# ML estimates (not calculations)

When Fr2CsCa2H7 (I4/mmm) is calculated with ML-r²SCAN shifted to the HSE06 gap, the refractive index at 589 nm is 1.8.
When AlNiZrLi (#216) is calculated with ML-r²SCAN shifted to the HSE06 gap, the refractive index at 589 nm is 4.6.